Estimates, from a fitted model

Table. ML-estimated band gap [eV].
Cd0.01In0.99Te0.01Sb0.99 0.29
Rh4GaS8 1.02
Ag6Ga3Zn3Cs5Se13 2.17
GeLu3SbTe7 0.51
Ce8Ga2S15 1.95
MgGeAg2Se4 1.85
Sm3NdS3O3 2.80
Ga2Hg0.95Mg0.05S4 2.86
MoO2.1S0.9 2.09
Ag0.65Bi0.405In0.045I2 1.68
Sb2O4.5S0.5 3.86
Cs2SBr6 2.19
NdCoS2.1Se0.9 (P63cm, hexagonal) 0.76
NaTmGeS3.8O0.2 3.04
Pb0.97Ge0.03I2 (P63mc, hexagonal) 2.36
Tl4Ag9Sb4S12 1.80
Pr2NF3 (Ibam, orthorhombic) 3.27
K6Zn5S8 3.69
Ga0.84Te0.97Cd0.03 1.31
As0.1Xe0.9 (Fm-3m, cubic) 4.93
Hg0.0102Fe0.1598ZrSe2 (P-3m1, trigonal) 0.49
Mn0.7Zn0.3SiN2 3.71
Zn0.99In0.01Te 2.27
Ga3.9In0.1PbS7 2.99
Nb0.96Ta0.04Cu3Se4 2.21
Eu0.03Ba0.97Al2S4 4.50
La4Na2F9O2 7.24
Cs0.05Li0.95Cl 8.98
Zr0.98Ti0.02O2 5.00
In2K2SiSe6 2.49
Sc1.69Cu0.31S2.7 1.63
AlHS2 4.49